orthorhombic silicon disulfide (110) on a fcc nickel(110) substrate was studied in ML-r2SCAN+rVV10 (remark: this method failed a lab check), where its work of separation equals 1.33 J/m².